Approximate values from a learned model for possibly hypothetical materials

Task: estimate the ML-r²SCAN result for In₂Cr₃O₁₂ (#60) (absolute temperature 300 K).
Answer: isotopically pure lattice thermal conductivity 1.17 W/(m K)

Task: estimate the ML-r2SCAN+rVV10 result for In2AlAsP2 (P1) (at 300 K).
Answer: isotopically pure lattice thermal conductivity 22.4 W/(m K)